Machine-learning estimates, not calculations

## α-aluminium oxide [R-3c, rhombohedral], complex of Cu at an interstitial site and Co at an interstitial site (Cu_i–Co_i)
surrogate HSE06 results
remark: shallow levels aren't counted
(2+/3+) defect level above the top of the valence band: 2.87 eV

## beta-gallia [C2/m, monoclinic], complex of a B-for-Ga substitution and an As-for-O substitution (B_Ga–As_O)
surrogate HSE06 results
remark: shallow levels aren't counted
(3+/5+) defect level above the top of the valence band: 1.17 eV

## m-zirconium oxide, complex of C at an interstitial site and a W-for-Zr substitution (C_i–W_Zr)
ML-predicted HSE06 results
remark: shallow levels aren't counted
(−/0) defect level above the top of the valence band: 3.68 eV

## zinc-blende GaAs [F-43m], C on Ga's site next to Lu on Ga's site
ML-estimated HSE06 results
remark: shallow levels aren't counted
(−/0) defect level above the top of the valence band: 1.22 eV

## quartz (silicon dioxide) [P3221, trigonal], complex of C at an interstitial site and a Ca-for-Si substitution (C_i–Ca_Si)
ML-estimated HSE06 results
remark: shallow levels aren't counted
(0/+) defect level above the top of the valence band: 2.87 eV

## wurtzite AlN [P63mc], Mg on Al's site next to Sc on Al's site
surrogate HSE06 results
remark: shallow levels aren't counted
(−/0) defect level above the top of the valence band: 0.72 eV

## o-hafnium dioxide [Pca21, orthorhombic], complex of Be at an interstitial site and a Ta-for-Hf substitution (Be_i–Ta_Hf)
estimated HSE06 results
remark: shallow levels aren't counted
(+/3+) defect level above the top of the valence band: 4.07 eV

## diamond cubic Si [Fd-3m], interstitial Co next to interstitial Mn
ML-HSE06 results
remark: shallow levels aren't counted
(0/+) defect level above the top of the valence band: 0.81 eV

## hexagonal gallium(III) nitride, complex of a K-for-Ga substitution and a Ge-for-Ga substitution (K_Ga–Ge_Ga)
ML-predicted HSE06 results
remark: shallow levels aren't counted
(−/0) defect level above the top of the valence band: 1.04 eV

## HfZrO4 [Pc], La on Hf's site next to interstitial O, an ordered alloy
surrogate HSE06 results
remark: shallow levels aren't counted
(+/2+) defect level above the top of the valence band: 0.65 eV

## bixbyite In2O3 [Ia-3], Be on In's site next to O on In's site
ML-predicted HSE06 results
remark: shallow levels aren't counted
(+/2+) defect level above the top of the valence band: 0.78 eV

## zincblende indium(III) phosphide, complex of a Re-for-In substitution and a Cd-for-In substitution (Re_In–Cd_In)
surrogate HSE06 results
remark: shallow levels aren't counted
(−/0) defect level above the top of the valence band: 1.33 eV